Surrogate-model predictions

Compound & Method & Remark & Result \\
\hline
hexagonal YCu$_5$(11-21) on a tetragonal TiH$_2$(101) substrate & estimated r²SCAN+rVV10 & - & separation work 2.21 J m-2 \\
Pnma Fe3C(110) on Pnma PtSi(101) & estimated r²SCAN+rVV10 & - & separation work 3.02 J m-2 \\
hexagonal Tc(10-10) on a P-AuBr(001) substrate & estimated r²SCAN+rVV10 & this method failed a lab check: work of separation & separation work 0.9 J m-2 \\
tetragonal CoPt(100) on a monoclinic LaTaO$_4$(100) substrate & estimated r²SCAN+rVV10 & this method failed a lab check: work of separation & separation work 1.02 J m-2 \\
Ta-ended ε-TaN-type TaN(0001)/V(110) interface & estimated r²SCAN+rVV10 & this method has passed no lab check, and failed one on pairs that react & ideal work of separation (W$_{sep}$) 5.52 J m-2 \\
cubic GaAs(111)A on a hexagonal SrAgP(10-10) substrate & estimated r²SCAN+rVV10 & - & separation work 0.95 J m-2 \\
cubic LuNiSb(100) on a tetragonal LaOF(001) substrate & estimated r²SCAN+rVV10 & - & separation work 1.32 J m-2 \\
fcc Ag(111) on a β′-NbRu(101) substrate & estimated r²SCAN+rVV10 & - & separation work 2.85 J m-2 \\
Fm-3m LaSe(100) on I41/amd WB(112) & estimated r²SCAN+rVV10 & - & separation work 2.17 J m-2 \\
orthorhombic VB(001) on a fcc Pd(110) substrate & estimated r²SCAN+rVV10 & - & separation work 5.3 J m-2 \\
cubic ZnS(100) on a tetragonal Si$_3$Ge(112) [diamond structure (110)] substrate & estimated r²SCAN+rVV10 & - & separation work 1.68 J m-2 \\
cubic ZnS(111)B on a cubic Cs$_2$TeCl$_6$(111) substrate & estimated r²SCAN+rVV10 & - & separation work 0.47 J m-2 \\
hexagonal NdGa$_2$(10-11) on a bcc Na(110) substrate & estimated r²SCAN+rVV10 & - & separation work 1.11 J m-2 \\
fluorite-type PtIn$_2$(111) on a monoclinic Ga$_4$GeO$_8$(20-1) substrate & estimated r²SCAN+rVV10 & this method failed a lab check: work of separation & separation work 0.7 J m-2 \\
Pnma SrHfO3(010) on I4mm BaSrTi2O6(100) [perovskite (110)] & estimated r²SCAN+rVV10 & - & separation work 1.34 J m-2 \\
cubic YPd$_3$(110) on a tetragonal BaTiO$_3$(210) substrate & estimated r²SCAN+rVV10 & this method failed a lab check: work of separation & separation work 1.78 J m-2 \\
I4/mcm Zr2Si(001) on F-43m BP(110) & estimated r²SCAN+rVV10 & this method failed a lab check: work of separation & separation work 3.36 J m-2 \\
hexagonal Pt$_2$Ge(10-10) on a rhombohedral RbNdSe$_2$(10-11) substrate & estimated r²SCAN+rVV10 & this method failed a lab check: work of separation & separation work 0.95 J m-2 \\
hexagonal Ta$_5$N$_6$(0001) on a cubic PrB$_6$(111) substrate & estimated r²SCAN+rVV10 & - & separation work 2.2 J m-2 \\
cubic RhSi(110) on a cubic RbF(100) substrate & estimated r²SCAN+rVV10 & this method failed a lab check: work of separation & separation work 0.54 J m-2 \\
monoclinic TaAs$_2$(10-1) on an α2-Ti$_3$Al(20-21) substrate & estimated r²SCAN+rVV10 & - & separation work 3.36 J m-2 \\
tetragonal TiGa$_3$(112) on a bcc Li(110) substrate & estimated r²SCAN+rVV10 & - & separation work 1.77 J m-2 \\
P63/mmc Hf(10-10) on Im-3m Li(100) & estimated r²SCAN+rVV10 & - & separation work 1.74 J m-2 \\
P6/mmm NbB2(10-11) on Fm-3m Ni(111) & estimated r²SCAN+rVV10 & - & separation work 4.25 J m-2 \\